Surrogate-model predictions

We ran ML-predicted r2SCAN+rVV10 on body-centered tetragonal In(101) on top of tetragonal CuAl2(211) and found that its ideal work of separation (W_sep) is 1.45 J/m².
We ran ML-predicted r2SCAN+rVV10 on β′-TaRu(111) on top of tetragonal AgGaSe2(110) (remark: this method failed a lab check: work of separation) and found that its ideal work of separation (W_sep) is 2.54 J/m².
We ran ML-predicted r2SCAN+rVV10 on orthorhombic PdS2(001) on top of cubic Ba2MgWO6(100) and found that its ideal work of separation (W_sep) is 0.66 J/m².
We ran ML-predicted r2SCAN+rVV10 on orthorhombic HfSi(001) on top of monoclinic Sr2Ru3O10(100) and found that its ideal work of separation (W_sep) is 3.6 J/m².